# Surrogate-model predictions for materials that may not exist (not simulated directly)

When a neutral Sc vacancy in Sb2 Sc3 Te1 in I4/mmm, #139 (Sc-rich limit) is calculated with ML-r²SCAN+rVV10, the formation energy E_f is 1.71 eV.